Machine-learning estimates, not calculations

## Pm-3m TmIn3(110) on Fm-3m HgPo(110)
ML-estimated r2SCAN+rVV10 results
work of separation W_sep: 1.82 J/m^2